Estimated by a model fitted to DFT

When interstitial rhenium diffusion in hexagonal silicon carbide (SiC) (P6_3mc) (4H, charge state 0) is calculated with ML-estimated HSE06, the migration barrier is 2.01 eV.
We ran estimated r2SCAN on interstitial fluorine diffusion in tetragonal titania (TiO2) (I4_1/amd) (anatase, charge state +1) and found that its migration barrier is 1.58 eV.